Q: What does ML-r2SCAN give for titanium iron antimonide (TiFeSb4) (space group P4/nbm)?
A: The elastic shear modulus is 43.5 GPa.

Task: estimate the ML-HSE06 result for C15H18ITaO (space group P-1).
Answer: predicted energy gap 3.24 eV

Q: What does ML-r2SCAN give for zirconium nitride (Zr2N) (space group I4/mmm)?
A: The plasma frequency ωp is 4.18 eV.

Task: estimate the ML-r2SCAN+rVV10 result for a-Ag–Ga–Ge–Te (22 at.% Ag, 15 at.% Ga, 5 at.% Ge and 58 at.% Te) (remark: a learned potential made the glass).
Answer: dens. 6.38 g/cm³

Q: What does ML-r2SCAN give for amorphous Si59B27Ge14 oxide (remark: a learned potential made the glass)?
A: The static k value is 3.90.

Task: estimate the ML-r2SCAN result for Ag4O(TcO4)2 (space group Pnma) (T = 300 K).
Answer: isotope-pure lattice thermal conductivity (LTC) 0.57 W/m-K

Task: estimate the ML-r2SCAN+rVV10 result for the ZrC (100)–1L PdS2 interface.
Answer: unrelaxed work of separation W_sep 0.81 J/m^2

Q: What does ML-HSE06 give for a-Ge–Se–S (17 at.% Ge, 73 at.% Se and 10 at.% S) (remark: a learned potential made the glass)?
A: The predicted band gap (tail states excluded) is 2.42 eV.

Q: What does ML-r2SCAN+rVV10 give for LiRb3O2 (space group C2/c)?
A: The hole effective mass is 8.9 m_e.

Q: What does ML-r2SCAN give for calcium scandium gallium sulfide (Ca2ScGaS5) (space group Cmc21)?
A: The electronic dielectric constant is 5.73.

Task: estimate the ML-r2SCAN+rVV10 result for K2ZnSbH (space group C2/c).
Answer: hole effective mass 0.92 m_e

Q: What does ML-r2SCAN+rVV10 give for a (0001)-oriented surface of strontium calcium nitride (SrCa2N) (space group R-3m)?
A: The workfunction is 3.32 eV.

Q: What does ML-r2SCAN+rVV10 with HSE06 band edges give for P6/mmm YCu5(11-21) on Im-3 IrP3(110) (remark: this method failed a lab check)?
A: The n-type barrier height is 1.08 eV.

Task: estimate the ML-r2SCAN+rVV10 result for Ba8AsN2 (space group C2/m).
Answer: predicted energy gap 0.00 eV

Q: What does ML-r2SCAN+rVV10 give for the Y2Si2O7 (111)–Ni (111) interface (remark: this method failed a lab check)?
A: The work of separation (WoS) is 1.09 J/m^2.

Task: estimate the ML-r2SCAN result for yttrium magnesium scandium nitride (Y8MgSc18N27) (space group P-3m1).
Answer: predicted energy gap 0.00 eV